Estimates, from a fitted model

For each compound: ML-estimated Young's modulus [GPa]; ML-estimated melting temperature [K]; ML-estimated thermal conductivity [W/(m K)]
TbZnRh3 is 160 1700 22.5
Pr2.3Ga2Sb0.7 is 90 1600 4.92
Cu2Ge0.94Rh0.06Se3 is 59 960 1.68
CrW2 is 360 2900 83
SiH20C6N3.9As0.1 is 16 330 3.01
Cr0.23Ru0.77 is 390 2000 34.8
Ba2CS is 40 1500 1.16
TaSi is 300 2400 25.3
Ti6GaSiC4 is 310 2400 26.8
Ir0.96Cu0.04O2 is 250 1800 74
Ca0.1Eu0.9Co1.96Ge2 (I4/mmm) is 130 1500 16.9
SrZrSe3 is 71 1600 0.94
Ba3CrAs3H is 52 1400 1.19
Hf0.53Nb0.47B2 is 559 3400 98
Ta1.11Ti6.89O0.02 is 120 1700 13.7
Mg0.3Ca0.7SiN2 is 230 1900 7.4
Ag0.05Li0.95B5.9 is 330 2000 31.7
Al(NiGa)2 is 190 1300 77
Ga6P is 90 540 16.7
Ti0.08Ta0.92C is 518 3800 38.1
RuAs3 is 210 1400 9.7
La4SbIr4 (Pbam) is 80 1700 3.22
Ti0.19V0.81C is 470 2900 28.8
VGaFe is 190 1400 9.4